Machine-learning estimates for real and hypothetical materials (not first-principles results):

Calculations on CaCu2Zr (space group P6222) with ML-r²SCAN yield an enthalpy of formation of -0.07 eV per atom.
Calculations on CaBi2SiO6 (space group P21) with ML-r²SCAN yield a predicted E_gap of 3.51 eV.
With ML-HSE06, we obtain for amorphous Ta95Mg5 oxide (remark: a learned potential made the glass) a predicted bandgap with tail states of 4.50 eV.
Calculations on AgMg(110)/Si-terminated La2SiO5(010) (X1 oxyorthosilicate type) with ML-r2SCAN+rVV10 with HSE06 band edges yield an n-SBH of 1.60 eV.